Surrogate-model predictions for real and hypothetical materials (not first-principles results).

[ML-DFT-r2SCAN] Ir in Fm3̄m, dilute V solute: enthalpy of dissolution of the solute from its elemental form = -2.01 eV
[ML-DFT-r2SCAN] CaInGaO₄ in P4₁22: hole effective mass = 3.9 m0
[ML-r2SCAN with HSE06 band edges] Ba4La2TeO12 in R3m, interstitial Te, in the growth that favours it most (remark: further charges may be stable): defect formation energy E^f for a mid-gap Fermi level = 4.55 eV
[ML-optB86b-vdW] Ba₂NiZn in R3m: formation energy per atom = -0.11 eV per atom
[ML-r2SCAN with HSE06's shift] amorphous GaAlTeS (atomic ratio Ga:Al:Te:S = 25:4:64:7) (remark: a learned potential made the glass; this method failed a lab check): predicted optical band gap (Tauc) = 0.76 eV
[ML-r2SCAN with HSE06 band edges] ErS on ZnO(10-10) (remark: this method failed a lab check; 4f levels left out): Schottky barrier height for electrons = -0.17 eV
[ML-DFT-r2SCAN] LiCuMgSe2 in P3m1: formation energy per atom = -1.03 eV per atom
[ML-r2SCAN+rVV10] PtSe₂(0001) on top of ZrMo₂(100) (remark: this method failed a lab check): work of interfacial separation = 2.73 J/m²
[ML-DFT-HSE06] AgYO₂ in P6₃/mmc, (101̄2) facet, from the bulk band edges: ionization energy = 5.25 eV
[ML-DFT-r2SCAN] YZn11Ga2Rh3Au in P4/mmm: B0 = 118 GPa
[ML-DFT-r2SCAN] ordered CuCd₀.₅Hg₀.₅SeS in Fmm2 (remark: without LO-TO splitting): highest Γ-point phonon frequency = 297 cm^-1
[ML-DFT-r2SCAN] BaAc7GaGeO15 in P1, at 300 K: phonon thermal conductivity of the isotopically pure crystal = 1.42 W/mK
[ML-DFT-HSE06] Sr₂Pb₂Te₃ in C2/c: predicted band gap Eg = 0.96 eV
[ML-DFT-r2SCAN] Ra₂CrO₅ in C2/m, (201̄) facet, from the bulk band edges: ionization energy = 4.69 eV
[ML-DFT-HSE06] CaCuScSeS2 in Cmcm: predicted band gap Eg = 1.68 eV
[ML-r2SCAN with HSE06 band edges] Ag₃In contact on 4H-SiC(0001̄) (remark: this method failed a lab check): Schottky barrier height for electrons = 2.75 eV